| crystal | space group | system | theory | remark | result |
|---|---|---|---|---|---|
| Fm-3m Ni(100) on Pmn21 Cu2HgSiS4(010) | - | - | ML-r²SCAN+rVV10 with HSE06 band edges | this method failed a lab check | electron barrier height 0.6 eV |
| amorphous GeAlWOx (Ge:Al:W = 69:25:6) | - | - | ML-r²SCAN+rVV10 | a learned potential made the glass | per-atom formation energy -2.1 eV/atom |
| tetragonal In₃Ag₃Sn₄Ge₂Te₁₅ | #82 | In-on-Sn antisite defect | ML-r²SCAN+rVV10 with HSE06 band edges | further charges may be stable | acceptor ionization energy (0/-1) 0.1 eV |
| hexagonal Nb₁₂CuInSi₄C₆ | #174 | - | ML-r²SCAN | - | predicted band gap 0.0 eV |